The following values are all machine-learning estimates of the named functional's results, rather than calculations or measurements. Some random noise has been added.

The value we adopt for the surrogate HSE06 complex binding energy (sum of the two neutral formation energies minus that of the neutral pair) of a complex of an added Al atom on top of the layer and C substituting for W at nearest-neighbour separation in monolayer WS2 is 4.9 eV.
Here the binding energy (separated minus paired, all defects neutral) for a complex of one C atom in an interstitial position and the Re-on-Al substitution at nearest-neighbour separation in LaAlO3 is given by surrogate HSE06 as 2.90 eV.
The surrogate HSE06 value of the pairing energy (isolated neutral defects minus neutral pair, positive if bound) for the first-neighbour pair formed by the W_Al substitutional defect and substitutional As on the Al site in θ-Al2O3 is 1.9 eV.
Property: pairing energy (isolated neutral defects minus neutral pair, positive if bound); system: substitutional As on the Sc site as a nearest neighbour of an interstitial Li atom in bixbyite Sc2O3; surrogate HSE06 value: 1.4 eV.
Density functional theory with surrogate HSE06 puts the pair binding energy for the nearest-neighbour pair of a single Zn vacancy and Re at a site normally held by Zn in zinc-blende ZnS (remark: all defects neutral) at about 3.7 eV.
Q: What is the surrogate HSE06 association energy (energy released on pairing, with all species neutral) for the nearest-neighbour pair of S occupying one O site and substitutional Si on the O site in anatase TiO2? A: -0.3 eV.
At the surrogate HSE06 level, the defect-pair binding energy (all species neutral, positive for attraction) for As at a site normally held by N in the first coordination shell of a vacancy on the N sublattice in AlN is 0.8 eV.
System: the N-on-C substitution and P substituting for C in adjacent positions in the 3C-SiC lattice; functional: surrogate HSE06; neutral-pair binding energy (positive when the pair is more stable than its separate neutral parts): about 1.6 eV.
The complex binding energy (sum of the two neutral formation energies minus that of the neutral pair) obtained with surrogate HSE06 for Li substituting for Ti directly beside the Ti monovacancy in anatase TiO2 is about -0.4 eV.
For the neutral complex binding energy of the Sr monovacancy with Mo substituting for Ti as its nearest neighbour in tetragonal SrTiO3, surrogate HSE06 yields 1.5 eV.
